Estimated by a model fitted to DFT

Cu3Au(111) on GeO2(101) (rutile structure)
functional: estimated r2SCAN+rVV10
remark: this method failed a lab check: a work of adhesion's change between two substrates
work of separation (WoS): 1.36 J/m2

P2_12_12_1 BaSiO3(001) on top of Fm-3m SnTe(100)
functional: estimated r2SCAN+rVV10
work of interfacial separation: 0.49 J/m2

R-3m HgIn(01-12) on top of I4/mmm HfH2(101)
functional: estimated r2SCAN+rVV10
work of interfacial separation: 1.54 J/m2

I-42d AgGaSe2(101) on top of Pnnm RuSb2(010)
functional: estimated r2SCAN+rVV10
work of interfacial separation: 0.72 J/m2

Fm-3m RbF(100) on top of P4/nmm LaCuOSe(101)
functional: estimated r2SCAN+rVV10
work of interfacial separation: 0.66 J/m2

Ag(111) on KBr(110) (rock salt structure)
functional: estimated r2SCAN+rVV10
remark: this method failed a lab check: a work of adhesion's change between two substrates
work of separation (WoS): 0.41 J/m2

R-3m SmSI(0001) on top of R3m MoS2(0001)
functional: estimated r2SCAN+rVV10
work of interfacial separation: 0.19 J/m2

Cmcm LaRh(010) on top of C2/m Nb6C5(021)
functional: estimated r2SCAN+rVV10
work of interfacial separation: 2.38 J/m2

Pm-3m NbO(100) on top of I4/mmm VNi3(001)
functional: estimated r2SCAN+rVV10
work of interfacial separation: 4.57 J/m2

Pm-3m AuZn(111) on Pm-3m LaMg(110)
functional: estimated r2SCAN+rVV10
work of interfacial separation: 2.65 J/m2

P63/mcm Mn5Ge3(10-10) on Pm-3m CsAu(110)
functional: estimated r2SCAN+rVV10
remark: this method failed a lab check: work of separation
work of interfacial separation: 0.92 J/m2

Fm-3m LaS(100) on Fm-3m ScSe(100)
functional: estimated r2SCAN+rVV10
work of interfacial separation: 0.66 J/m2

Im-3m K(111) on top of P6_3/mmc Ti2GaN(0001)
functional: estimated r2SCAN+rVV10
work of interfacial separation: 1.13 J/m2

P4/mbm Hf3Ge2(111) on top of Pm-3m CoAl(100)
functional: estimated r2SCAN+rVV10
work of interfacial separation: 5.07 J/m2

Fm-3m KH(110) on top of P-4m2 AlInAs2(001) [zincblende (100)]
functional: estimated r2SCAN+rVV10
work of interfacial separation: 1.09 J/m2

P4_2/mnm IrO2(101) on top of P-3m1 La2O3(0001)
functional: estimated r2SCAN+rVV10
remark: this method failed a lab check: work of separation
work of interfacial separation: 1.83 J/m2

Ce(111) on OsB2(210) (ruthenium diboride structure)
functional: estimated r2SCAN+rVV10
remark: this method has passed no lab check, and failed one on pairs that react
work of separation (WoS): 3.81 J/m2

P6_3/mcm Ta5N6(10-10) on top of I-4 Cu2ZnSnS4(100)
functional: estimated r2SCAN+rVV10
remark: this method failed a lab check: work of separation
work of interfacial separation: 2.33 J/m2

F-43m AlP(110) on top of Fm-3m ScN(100)
functional: estimated r2SCAN+rVV10
work of interfacial separation: 0.76 J/m2

Pm-3m LaCd(110) on top of I-4 Zr3Te(110)
functional: estimated r2SCAN+rVV10
work of interfacial separation: 2.47 J/m2

P6_3mc ZnO(11-20) on top of Fd-3m La2Sn2O7(100)
functional: estimated r2SCAN+rVV10
work of interfacial separation: 1.4 J/m2

P6_3/mmc Mo2GaC(0001) on top of P-3m1 CaCd2Sb2(0001)
functional: estimated r2SCAN+rVV10
remark: this method failed a lab check: work of separation
work of interfacial separation: 2.62 J/m2

P6_3/mmc Zr3Al3C5(0001) on top of Pm-3m ScPd3(100)
functional: estimated r2SCAN+rVV10
work of interfacial separation: 3.84 J/m2

Fm-3m Ag(110) on top of I4/mcm BaTe2(100)
functional: estimated r2SCAN+rVV10
remark: this method failed a lab check: work of separation
work of interfacial separation: 0.96 J/m2